These calculated values have been blurred a little, so none is exact

zircon (ZrSiO4), nitrogen substitutional on oxygen by approximate HSE06 hybrid DFT => trap level E_t − E_v (+2/+1) 0.96 eV
β-Si3N4 (P63/m), P on Si's site next to interstitial O by approximate HSE06 hybrid DFT => acceptor ionization energy (0/−1) 1.52 eV
monoclinic HfO2 (P21/c), defect pair of a carbon substitutional on oxygen and a niobium substitutional on hafnium by approximate HSE06 hybrid DFT (remark: C_O–Nb_Hf(+7) may not be converged; C_O–Nb_Hf(+5) may not be converged) => trap level E_t − E_v (+7/+5) 1.9 eV
monoclinic Ga2O3, defect pair of a nitrogen substitutional on oxygen and a silicon substitutional on gallium by approximate HSE06 hybrid DFT (remark: the host may rearrange around N_O–Si_Ga(+6); N_O–Si_Ga(+6) may not be converged; N_O–Si_Ga(+5) is lower with its parts further apart; N_O–Si_Ga(+5) has rearranged away from the named sites; the host may rearrange around N_O–Si_Ga(+5); N_O–Si_Ga(+5) may not be converged) => trap level E_t − E_v (+6/+5) 0.14 eV